Surrogate-model predictions

We ran ML-estimated r2SCAN+rVV10 on a TiGe$_{2}$ (111) [Fddd]/Pd$_{3}$Te$_{2}$ (010) [Cmcm] junction and found that its ideal work of separation (W$_{sep}$) is 1.93 J m⁻².

We ran ML-estimated r2SCAN+rVV10 on a TaNi$_{2}$ (001) [I4/mmm]/BaTiF$_{6}$ (11$\bar{2}$0) [R$\bar{3}$m] junction (remark: this method failed a lab check: work of separation) and found that its ideal work of separation (W$_{sep}$) is 0.64 J m⁻².

When R-3 Mo3Te4(01-12) on P21/m ZrS3(001) is calculated with ML-estimated r2SCAN+rVV10 (remark: this method failed a lab check: work of separation), the ideal work of separation (W$_{sep}$) is 0.18 J m⁻².

When P-6m2 WN(10-10) on P63/mmc PtSn(10-11) is calculated with ML-estimated r2SCAN+rVV10, the ideal work of separation (W$_{sep}$) is 1.38 J m⁻².

When a BN (110) [F$\bar{4}$3m]/GaSb (110) [F$\bar{4}$3m] junction is calculated with ML-estimated r2SCAN+rVV10, the ideal work of separation (W$_{sep}$) is 0.32 J m⁻².

We ran ML-estimated r2SCAN+rVV10 on the Ta-ended ε-Fe2N-type Ta$_{2}$N (10$\bar{1}$1)–Pb (001) interface (remark: this method has passed no lab check, and failed one on pairs that react) and found that its separation work is 2.7 J m⁻².

We ran ML-estimated r2SCAN+rVV10 on a Ta (100) [Im$\bar{3}$m]/BaSe$_{3}$ (001) [P$\bar{4}$2$_{1}$m] junction (remark: this method failed a lab check: work of separation) and found that its ideal work of separation (W$_{sep}$) is 3.35 J m⁻².

When Fm-3m Ir2P(110) on Pm-3m ScF3(110) is calculated with ML-estimated r2SCAN+rVV10 (remark: this method failed a lab check: work of separation), the ideal work of separation (W$_{sep}$) is 0.6 J m⁻².

We ran ML-estimated r2SCAN+rVV10 on Sc(0001) on Ti-ended PbTiO3(100) (tetragonal perovskite structure) (remark: this method failed a lab check: a work of adhesion's change between two substrates) and found that its separation work is 3.04 J m⁻².

When the SiO$_{2}$ (0001) (quartz type)–Cd (0001) interface is calculated with ML-estimated r2SCAN+rVV10 (remark: this method failed a lab check: a work of adhesion's change between two substrates), the separation work is 0.23 J m⁻².

When Im-3m Ta(111) on P63/mmc Ti3AlC2(0001) is calculated with ML-estimated r2SCAN+rVV10, the ideal work of separation (W$_{sep}$) is 3.87 J m⁻².

When I4/mcm Ni2B(110) on P63/mmc TiSe(10-10) is calculated with ML-estimated r2SCAN+rVV10, the ideal work of separation (W$_{sep}$) is 2.64 J m⁻².

We ran ML-estimated r2SCAN+rVV10 on Fm-3m MnS(100) on Fm-3m KI(110) and found that its ideal work of separation (W$_{sep}$) is 0.32 J m⁻².

When a Cr$_{5}$B$_{3}$ (001) [I4/mcm]/W (110) [Im$\bar{3}$m] junction is calculated with ML-estimated r2SCAN+rVV10, the ideal work of separation (W$_{sep}$) is 6.59 J m⁻².

When I4/mcm CoSn2(110) on Pnma SnSe(100) is calculated with ML-estimated r2SCAN+rVV10 (remark: this method failed a lab check: work of separation), the ideal work of separation (W$_{sep}$) is 0.76 J m⁻².

When a TiSi$_{2}$ (010) [Cmcm]/ZrO$_{2}$ (110) [Pca2$_{1}$] junction is calculated with ML-estimated r2SCAN+rVV10 (remark: this method failed a lab check: work of separation), the ideal work of separation (W$_{sep}$) is 1.78 J m⁻².